compound & symmetry & functional & θ$_{Debye}$ [K] \\
\hline
In2Co3Cu & R-3m & ML-r2SCAN meta-GGA & 325 \\
ZnNiP2O7 & C2 & ML-r2SCAN+U & 577 \\